Crystal  Symmetry  Case  Method  Remark  Result
BaCu2O2 (barium copper oxide)  I4_1/amd  -  ML-r2SCAN meta-GGA  -  optical permittivity ε_opt 5.5
LaYMgO4 (lanthanum yttrium magnesium oxide)  P4/nmm  neutral oxygen vacancy, O-rich  ML-r2SCAN meta-GGA  -  formation enthalpy 6.2 eV
trititanium tetranitride  I-43d  -  ML-HSE06 hybrid DFT  -  optical permittivity ε_opt 13
Cs3NpF6 (cesium neptunium fluoride)  C2/m  -  ML-r2SCAN meta-GGA  -  average electron effective mass 0.5 m0
Ga4CoAg4Te6S3  C2/c  -  ML-r²SCAN and r²SCAN+rVV10  -  optical permittivity ε_opt 9
Hf2Mn6V6CuSn  Immm  -  ML-r²SCAN+rVV10  -  estimated Eg 0.0 eV
CaCMo2O8  I-4  -  ML-r²SCAN+U and HSE06  -  optical permittivity ε_opt 4.0
In0.375Ga0.625As0.8125Sb0.1875/ZnSe on InP(001)  -  -  ML-HSE06 + SOC  this method failed a lab check  CBO (ZnSe − In0.375Ga0.625As0.8125Sb0.1875) 0.5 eV
bilayer of MnBr2  -  -  ML-r²SCAN+rVV10  this method failed a lab check  separation work 0.20 J m⁻²
Be2OS  P2_1  -  ML-r2SCAN meta-GGA  -  heat of formation -1.9 eV atom⁻¹
non-crystalline B2O3-SiO2-Al2O3 (29.3 mol% B2O3 and 13.6 mol% Al2O3, balance SiO2)  -  -  ML-r²SCAN+rVV10  a learned potential made the glass  ΔE_form -2.8 eV atom⁻¹
Ba13Ta4Sn6O35 (barium tantalum tin oxide)  Cmcm  -  ML-HSE06 hybrid DFT  -  optical permittivity ε_opt 4.0
intermetallic La3Al2Mo4  C2/m  -  ML-r2SCAN meta-GGA  -  ωp 2.6 eV
fcc Co(100)/CdCN2(01-12) interface  -  -  ML-r²SCAN+rVV10 with HSE06 band edges  this method failed a lab check  Ec − EF at the interface 1.8 eV
In0.375Al0.625Sb/GaAs0.1875Sb0.8125 on Al0.0625Ga0.9375Sb(001)  -  -  ML-HSE06 + SOC  this method failed a lab check  VBO (In0.375Al0.625Sb − GaAs0.1875Sb0.8125) -0.1 eV
(110)-oriented intermetallic Sc4AgCd3 surface  P4/mmm  -  ML-r2SCAN meta-GGA  -  E_surf 1.2 J m⁻²
non-crystalline GeO2-TiO2-Al2O3 (25.8 mol% TiO2 and 3.1 mol% Al2O3, balance GeO2)  -  -  an ML model of a learned potential  -  mass density (ρ) 3.4 g/cm3
Mg2Ta2O7 (magnesium tantalum oxide)  Ima2  -  ML-r2SCAN meta-GGA  -  hole effective mass 2.4 m0
Ti4CuAlN2 (titanium copper aluminum nitride)  P-6m2  -  ML-r2SCAN meta-GGA  -  estimated Eg 0.0 eV
Ag2B2STe3  C2  at 300 K  ML-r²SCAN+rVV10  -  monoisotopic lattice thermal conductivity 0.9 W m-1 K-1
NiP3/O-terminated diamond(110) interface  -  -  ML-r²SCAN with HSE06 band edges  this method failed a lab check  Ec − EF at the interface 3.0 eV
La2N2Se2Zr  I4/mmm  -  ML-r²SCAN, without spin-orbit coupling, over all directions  -  average electron effective mass 0.4 m0
Tl(0001)–NaTaO3(010) interface  -  -  ML-r²SCAN+rVV10 with HSE06 band edges  -  Ec − EF at the interface 0.4 eV
LaTiVO6 (lanthanum titanium vanadium oxide)  P3  (0001) surface plane, from the bulk band edges  ML-HSE06 hybrid DFT  -  E_vac − E_VBM 6.7 eV
I-42d CuAlS2(110) on F-43m GaAs(110)  -  -  ML-r²SCAN+rVV10 with HSE06 band edges  -  VBO (CuAlS2 − GaAs) -1.0 eV
(103)-oriented intermetallic CaAg8 surface  I4/mmm  -  ML-r2SCAN meta-GGA  -  workfunction 3.7 eV
Al2MoO6  Cmcm  -  ML-HSEsol  -  estimated Eg 2.6 eV
1L PtSe2 on a V(100) electrode  -  -  ML-r²SCAN+rVV10 with HSE06 band edges  this method failed a lab check  Ec − EF at the interface 1.8 eV
LuWI4 (lutetium tungsten iodide)  P6/mmm  -  ML-HSE06 hybrid DFT  -  heat of formation -0.8 eV atom⁻¹
non-crystalline As30Ge8Se62  -  -  ML-HSE06 hybrid DFT  a learned potential made the glass  estimated Eg (without band tails) 2.3 eV
AsCuGeS  R3m  at 300 K  ML-r2SCAN meta-GGA  -  monoisotopic lattice thermal conductivity 15 W m-1 K-1
Mn5Ge3(10-10)/AgScSe2(10-12) interface  -  -  ML-r²SCAN+rVV10 with HSE06 band edges  this method failed a lab check  Ec − EF at the interface 0.5 eV